{"compound": "Si₂B₂O₇", "space_group": "R32, #155", "system": "substitutional Sn on the Si site (Sn_Si)", "method": "ML-DD-RSH-CAM", "remark": "further charges may be stable", "acceptor level (0/−) above Ev [eV]": 8.0}